Machine-learning estimates, not calculations

RuAl(110) coating on Si-terminated W5Si3(110) | estimated r2SCAN+rVV10 (remark: this method has passed no lab check, and failed one on pairs that react) | ideal work of separation: 3.93 J/m2